Estimated by a model fitted to DFT

Within ML-r2SCAN+rVV10, P42/mnm TaO2(110) with a Pm-3n Mo3Ge(100) overlayer is found to have a work of separation of 2.43 J/m².
Pna21 ZnCl2(110) with a Pnma SrCaSi(101) overlayer was studied in ML-r2SCAN+rVV10, where its work of separation equals 1.39 J/m².
Fm-3m PaN(100) on P21/c LaVO4(010) was studied in ML-r2SCAN+rVV10 (remark: this method failed a lab check: work of separation), where its work of separation equals 2.27 J/m².
Pna21 CdP2(100) with an I4/mmm Gd2BiO2(101) overlayer was studied in ML-r2SCAN+rVV10 (remark: this method failed a lab check: work of separation), where its work of separation equals 0.75 J/m².
Within ML-r2SCAN+rVV10, Pm-3m SrHg(100) on P-4m2 InGaAs2(100) [zincblende (110)] (remark: this method failed a lab check: work of separation) is found to have a work of separation of 1.52 J/m².
Within ML-r2SCAN+rVV10, I4/mcm Cr5B3(101) on Cmc21 MoP2(021) is found to have a work of separation of 3.66 J/m².
P42/mnm MgF2(100) with a Fm-3m LaMg3(110) overlayer was studied in ML-r2SCAN+rVV10 (remark: this method failed a lab check: work of separation), where its work of separation equals 0.57 J/m².
Within ML-r2SCAN+rVV10, Fm-3m Al(100) with a P42/mnm TaO2(110) overlayer is found to have a work of separation of 1.77 J/m².
the B-terminated W2B(001)–Au(001) interface was studied in ML-r2SCAN+rVV10 (remark: this method has passed no lab check, and failed one on pairs that react), where its work of separation equals 2.75 J/m².
Within ML-r2SCAN+rVV10, P6/mmm YSi2(11-20) with a P4/mmm PdHg(101) overlayer is found to have a work of separation of 1.97 J/m².
Cmc21 Ag2GeS3(100) with a Fm-3m Pb(110) overlayer was studied in ML-r2SCAN+rVV10 (remark: this method failed a lab check: work of separation), where its work of separation equals 0.51 J/m².
Fm-3m YH2(110) on P-3m1 SrMg2N2(10-11) was studied in ML-r2SCAN+rVV10 (remark: this method failed a lab check: work of separation), where its work of separation equals 1.43 J/m².
Within ML-r2SCAN+rVV10, Pm-3n Nb3Ge(100) with a P63/mmc Cr2AlC(0001) overlayer is found to have a work of separation of 4.54 J/m².
Pbam Bi2Al4O9(010) with a P63/mmc Zr(10-11) overlayer was studied in ML-r2SCAN+rVV10 (remark: this method failed a lab check: work of separation), where its work of separation equals 3.43 J/m².
P-4m2 AlInAs2(100) [zincblende (110)] with a Fd-3m MgSc2S4(110) overlayer was studied in ML-r2SCAN+rVV10, where its work of separation equals 0.84 J/m².
Within ML-r2SCAN+rVV10, I-42d CuGaSe2(110) with an I4/m Zr5Te4(100) overlayer (remark: this method failed a lab check: work of separation) is found to have a work of separation of 0.9 J/m².